Estimates, from a fitted model

Columns: ML-estimated average volume per atom [Å³]; ML-estimated thermal conductivity κ [W/(m K)]; ML-estimated bulk modulus [GPa]; ML-estimated heat of formation [eV/atom]; ML-estimated Debye temperature [kelvins]
W<sub>6</sub>Br<sub>2</sub>O<sub>11</sub>: 14.1 8.5 100 -1.82 270
KMnH4S2Cl3: 19.2 1.04 16 -0.98 220
AgBiSe<sub>4</sub>O<sub>14</sub>: 14.9 1.31 43 -0.77 260
V<sub>2</sub>ZnF<sub>12</sub> (space group P-1, No. 2): 13.1 1.58 22 -2.70 310
LuNi: 18.7 36.0 90 -0.44 230
Ca2GdNi3Pb2O8: 13.2 1.88 110 -2.09 360
Ba<sub>2</sub>AsO<sub>4</sub>F: 16.9 1.83 66 -2.89 310
SnMo<sub>2</sub>H<sub>4</sub>O<sub>10</sub>: 12.1 1.92 35 -1.61 310
La<sub>2</sub>NiOsS<sub>6</sub> (space group P2<sub>1</sub>/c, No. 14): 19.7 1.42 80 -1.42 280
CoPb<sub>2</sub>SO<sub>7</sub>: 13.9 1.61 60 -1.38 250
Nb<sub>6</sub>HBr<sub>11</sub>: 25 1.50 23 -1.04 160
CuH<sub>8</sub>C<sub>6</sub>O<sub>4</sub>: 9.6 2.27 14 -0.43 310
Na<sub>2</sub>F<sub>2</sub>Fe<sub>2</sub>OS<sub>2</sub>: 15.6 2.67 49 -1.76 330
LaB<sub>2</sub>Cu<sub>2</sub>C: 12.6 21.2 140 -0.35 450
KZr2CuF11: 14.5 1.66 30 -3.46 300
HgH<sub>4</sub>C<sub>4</sub>(NF)<sub>2</sub>: 11.4 1.40 13 -0.31 210
Tb2Be2GeO7: 11.1 4.22 170 -3.22 550
Cs<sub>4</sub>SbS<sub>4</sub>F<sub>3</sub>: 30 0.52 16 -1.77 140
KP<sub>2</sub>H<sub>5</sub>O<sub>8</sub>: 11.2 1.30 26 -1.86 370
CoMn<sub>0.98</sub>Fe<sub>0.02</sub>O<sub>3</sub> (space group R-3, No. 148): 9.7 5.6 190 -1.69 540
GaTe<sub>2</sub>Pb<sub>2</sub>AuO<sub>3</sub>: 21 0.86 56 -0.91 170
Sc2Nb3V (space group P63/mmc): 19.3 13.8 110 -0.03 240
ZnH7C2Te3NO8 (space group P-1): 12.1 0.90 25 -0.90 250
Na<sub>3</sub>AgSnSe<sub>4</sub>: 26 0.50 26 -0.83 180